Surrogate-model predictions

hexagonal magnesium(0001)/tetragonal BaAl2Te4(100) by surrogate r²SCAN+rVV10 (remark: this method failed a lab check: work of separation) => work of separation 0.26 J/m2